{"formula": "orthorhombic Ti3HfCe2N8", "sg": "Aea2", "case": "Ce_N", "xc": "an ML model of the study of a defect (r2SCAN, against HSE06's band edges, with one trapped carrier's self-interaction removed)", "remark": "further charges may be stable", "formation energy of the defect with the Fermi level at mid-gap, under growth conditions that favour it [eV]": 3.6}
{"formula": "LiScSe2", "sg": "Cm", "xc": "ML-DFT-r2SCAN", "valence-band hole effective mass [m₀]": 0.6}
{"formula": "tetragonal Fe7ZnAlHf5", "sg": "P42/nmc", "xc": "ML-DFT-r2SCAN", "bulk modulus [GPa]": 140}
{"formula": "In0.8125Ga0.1875As0.4375P0.5625–aluminum arsenide heterointerface, pseudomorphic on InP(001)", "xc": "ML-HSE06 with spin–orbit coupling", "remark": "this method failed a lab check", "electron barrier from In0.8125Ga0.1875As0.4375P0.5625 into AlAs [eV]": 0.5}
{"formula": "rhombohedral PaCe3Tl3Te8", "sg": "R-3m", "xc": "ML-r2SCAN+rVV10", "predicted energy gap [eV]": 0.5}
{"formula": "P63/mmc Mg(0001) on P-421m BaS3(100)", "xc": "ML-r2SCAN+rVV10 with HSE06 band edges", "remark": "this method failed a lab check", "n-SBH [eV]": 1.0}
{"formula": "K2Ga4AsPO11", "sg": "P21/m", "case": "(001) surface", "xc": "ML-r2SCAN+rVV10", "valence band maximum below the vacuum level [eV]": 5.4}
{"formula": "orthorhombic B3O3N", "sg": "Pmc21", "case": "B_i", "xc": "ML-DFT-HSE06", "remark": "further charges may be stable", "acceptor level (0/-1) above E_v [eV]": 5.1}
{"formula": "tetragonal W2BaO6(001) surface", "sg": "I-4m2", "case": "from the bulk band edges", "xc": "ML-DFT-r2SCAN", "valence band maximum below the vacuum level [eV]": 3.0}
{"formula": "silicon (111) with a RuZn3 overlayer", "xc": "ML-r2SCAN with HSE06 band edges", "remark": "this method failed a lab check", "n-SBH [eV]": 0.6}
{"formula": "I4/mmm Sr3Ti2O7(001) on P2/c ScTaO4(110)", "xc": "ML-r2SCAN+rVV10 with HSE06 band edges", "hole barrier from Sr3Ti2O7 into ScTaO4 [eV]": 0.8}
{"formula": "monoclinic SnMgLu2O6", "sg": "P21/c", "xc": "ML-DFT-HSE06", "predicted energy gap [eV]": 5.7}
{"formula": "triclinic NpLaBaO6", "sg": "P-1", "xc": "ML-DFT-r2SCAN", "remark": "without LO-TO splitting", "ω_max(Γ) [1/cm]": 741}
{"formula": "tetragonal Pt6CrTa", "sg": "P4/mmm", "xc": "ML-DFT-r2SCAN", "modulus of rigidity [GPa]": 108}
{"formula": "1L-MoTe2 supported on nickel ditelluride", "xc": "ML-r2SCAN+rVV10", "unrelaxed work of separation W_sep [J/m2]": 0.3}
{"formula": "orthorhombic Ca7SiN6(010) surface", "sg": "Pbcn", "case": "from the bulk band edges", "xc": "ML-DFT-r2SCAN", "valence band maximum below the vacuum level [eV]": 2.4}